| formula | space group | method | remark | result |
|---|---|---|---|---|
| single-layer HfS2 contacted by Fe(110) | - | ML-r2SCAN+rVV10 with HSE06 band edges | this method failed a lab check | electron barrier 0.35 eV |
| (105)-oriented GdPdSi3 surface | I4mm, tetragonal | ML-r2SCAN+rVV10 | - | surface energy 1.35 J/m2 |